Surrogate-model predictions

Compound & Symmetry & System & Functional & Result \\
\hline
monoclinic zirconia & - & Mn interstitial defect paired with a substitutional La impurity at the Zr site ($\mathrm{Mn_{i}}$–$\mathrm{La_{Zr}}$) & estimated HSE06 & complex binding energy (positive means attraction) for ($\mathrm{La_{Zr}}$-$\mathrm{Mn_{i}}$)′′ from $\mathrm{La_{Zr}}$′ + $\mathrm{Mn_{i}}$′ 0.08 eV \\
monoclinic hafnium oxide & No. 14 & substitutional Be impurity at the Hf site paired with a substitutional B impurity at the Hf site ($\mathrm{Be_{Hf}}$–$\mathrm{B_{Hf}}$) & estimated HSE06 & complex binding energy (positive means attraction) for Fermi level in the middle of the gap 0.2 eV \\
zinc-blende InP & F-43m & Cu on In's site next to Sc on In's site & estimated HSE06 & complex binding energy (positive means attraction) for neutral pair from neutral constituents 0.05 eV \\
anatase TiO2 & I41/amd & Be on Ti's site next to Nb on Ti's site & ML-predicted HSE06 & complex binding energy (positive means attraction) for neutral pair from neutral constituents 2.65 eV \\
diamond (carbon) & - & Li interstitial defect paired with a N substitutional ($\mathrm{Li_{i}}$–$\mathrm{N_{C}}$) & ML-estimated HSE06 & complex binding energy (positive means attraction) for ($\mathrm{N_{C}}$-$\mathrm{Li_{i}}$)$^{×}$ from $\mathrm{N_{C}}$′ + $\mathrm{Li_{i}}^{•}$ 3.65 eV \\
4H-silicon carbide & - & N interstitial defect paired with a substitutional B impurity at the Si site ($\mathrm{N_{i}}$–$\mathrm{B_{Si}}$) & ML-predicted HSE06 & complex binding energy (positive means attraction) for neutral pair from neutral constituents 2.94 eV \\
zinc-blende AlAs & F-43m & Cl on As's site next to La on Al's site & ML-HSE06 & complex binding energy (positive means attraction) for ($\mathrm{Cl_{As}}$-$\mathrm{La_{Al}}$)$^{••}$ from $\mathrm{Cl_{As}}^{••}$ + $\mathrm{La_{Al}}^{×}$ 0.59 eV \\
silicon (Si) & - & Sn substitutional paired with a Fe substitutional ($\mathrm{Sn_{Si}}$–$\mathrm{Fe_{Si}}$) & ML-predicted HSE06 & complex binding energy (positive means attraction) for neutral pair from neutral constituents 0.09 eV \\
beta-Ga2O3 & C2/m & Ta on Ga's site next to a vacancy of Ga & ML-estimated HSE06 & complex binding energy (positive means attraction) for Fermi level at the host's own trapped hole's level -0.85 eV \\
beta-silicon nitride & No. 176 & H interstitial defect paired with a substitutional Ag impurity at the Si site ($\mathrm{H_{i}}$–$\mathrm{Ag_{Si}}$) & ML-estimated HSE06 & complex binding energy (positive means attraction) for Fermi level in the middle of the gap 3.01 eV \\
cubic yttrium oxide & No. 206 & substitutional Se impurity at the O site paired with a substitutional In impurity at the Y site ($\mathrm{Se_{O}}$–$\mathrm{In_{Y}}$) & ML-HSE06 & complex binding energy (positive means attraction) for Fermi level at the conduction band minimum 0.77 eV \\
α-Al2O3 & R-3c & P on Al's site next to Ta on Al's site & surrogate HSE06 & complex binding energy (positive means attraction) for ($\mathrm{P_{Al}}$-$\mathrm{Ta_{Al}}$)′ from $\mathrm{P_{Al}}$′ + $\mathrm{Ta_{Al}}^{×}$ 2.44 eV \\
magnesium oxide (MgO) & - & substitutional Ti impurity at the Mg site paired with a substitutional Ti impurity at the Mg site ($\mathrm{Ti_{Mg}}$–$\mathrm{Ti_{Mg}}$) & ML-predicted HSE06 & complex binding energy (positive means attraction) for ($\mathrm{Ti_{Mg}}$-$\mathrm{Ti_{Mg}}$)$^{••••}$ from $\mathrm{Ti_{Mg}}^{••}$ + $\mathrm{Ti_{Mg}}^{••}$ -1.71 eV \\
zinc-blende Si$_{0.5}$Ge$_{0.5}$ & - & Cr interstitial defect paired with a substitutional C impurity at the Si site ($\mathrm{Cr_{i}}$–$\mathrm{C_{Si}}$), ordered arrangement of the alloy atoms & ML-estimated HSE06 & complex binding energy (positive means attraction) for ($\mathrm{C_{Si}}$-$\mathrm{Cr_{i}}$)$^{×}$ from $\mathrm{C_{Si}}^{×}$ + $\mathrm{Cr_{i}}^{×}$ 0.4 eV \\
zinc oxide (ZnO) & - & substitutional Sb impurity at the Zn site paired with a substitutional Cl impurity at the O site ($\mathrm{Sb_{Zn}}$–$\mathrm{Cl_{O}}$) & ML-predicted HSE06 & complex binding energy (positive means attraction) for ($\mathrm{Cl_{O}}$-$\mathrm{Sb_{Zn}}$)$^{•}$ from $\mathrm{Cl_{O}}^{•}$ + $\mathrm{Sb_{Zn}}^{•}$ + e⁻ -0.59 eV \\
aluminum nitride (AlN) & - & substitutional Sn impurity at the Al site paired with a substitutional Mg impurity at the Al site ($\mathrm{Sn_{Al}}$–$\mathrm{Mg_{Al}}$) & ML-HSE06 & complex binding energy (positive means attraction) for Fermi level at the valence band maximum 0.11 eV \\